Estimates, from a fitted model

The reference value for the ML-estimated lattice constant a of trigonal Y4GeTe7 (P-3m1) is 4.32 angstroms. Property summary for cubic Mn3Au0.13Fe0.87N0.93 [Pm-3m]: ML-estimated a-axis lattice constant, 3.745 angstroms. Right, the ML-estimated lattice constant of Fd-3m AlRu2 is 5.34 ångströms. At room temperature the ML-estimated cell parameter a of tetragonal CaLi2P4O12 (P4/nbm) is approximately 11.67 Å.